Surrogate-model predictions for possibly hypothetical materials (not calculations)

ML-r2SCAN meta-GGA run on Ba3Ca10Ga2In20La5 in #166 finished: bare plasma frequency ω_pl = 2.28 eV
ML-r2SCAN meta-GGA run on C5Mo4Ti (10-12) surface in #194 finished: workfunction = 4.57 eV